{"compound": "CuBa2(PO4)2", "space_group": "P4_12_12", "method": "ML-r2SCAN shifted to the HSE06 gap", "birefringence at 589 nm": 0.03}